Surrogate-model predictions for known or invented materials

GaAs0.125P0.5625Sb0.3125/In0.3125Al0.0625Ga0.625As0.75P0.25 heterojunction, strained to Ge (001)
functional: ML-HSE06 + spin-orbit coupling
remark: this method failed a lab check
valence-band edge of GaAs0.125P0.5625Sb0.3125 above that of In0.3125Al0.0625Ga0.625As0.75P0.25: 0.24 eV

(101)-oriented Na2O3Zr surface in C2/c
functional: ML-r2SCAN
E_surf: 0.79 J/m2